Properties predicted by machine learning for real and hypothetical materials.

At the ML-DFT (r2SCAN) level, CrCu3Pt12 [No. 123] shows a plasma frequency ωp of 4.6 eV.
According to ML-DFT (r2SCAN), FeHf2Sb [No. 123] has a plasma frequency ωp of 3.8 eV.
At the ML-DFT (r2SCAN) level, Ce5Si5Mo2C [P4/mmm] shows a plasma frequency ωp of 1.4 eV.
According to ML-DFT (r2SCAN), Ba2AuGa [R3m] has a plasma frequency ωp of 2.4 eV.
At the ML-DFT (r2SCAN) level, As2Hf3 [No. 62] shows a plasma frequency ωp of 2.3 eV.
According to ML-r2SCAN, from the Fermi surface, ordered Zr0.2Ti0.8Mn [No. 123] has a ⟨ħω_p⟩ of 4.3 eV.
According to ML-DFT (r2SCAN), CuPtTi [No. 107] has a plasma frequency ωp of 3.9 eV.
At the ML-r2SCAN+rVV10 level, BaAgPdTe3 [Pmma] shows a plasma frequency ωp of 2.7 eV.
According to ML-DFT (r2SCAN), Ba6CuPd2 [No. 12] has a plasma frequency ωp of 2.2 eV.
According to ML-DFT (r2SCAN), CoSi2Sn2 [No. 164] has a plasma frequency ωp of 5.2 eV.
At the ML-DFT (r2SCAN) level, MgIr [P-6m2] shows a plasma frequency ωp of 6.7 eV.
At the ML-DFT (r2SCAN) level, B4Ca2Ir2PdRh2 [No. 65] shows a plasma frequency ωp of 3.6 eV.